Neural-network predictions for known or invented materials (not simulated directly)

When amorphous SiO2/HfO2 with an oxide layer of 75% Pa and 25% Li is calculated with ML-r²SCAN (remark: a learned potential made the glass; this method failed a lab check; the HfO2 is largely crystalline), the V<sub>th</sub> shift is -0.41 V.